A fitted model's guesses for known or invented materials (not calculations).

According to ML-r²SCAN+rVV10, bilayer Nb2GeTe4 (remark: this method failed a lab check) has a separation energy per unit area of 0.328 J/m².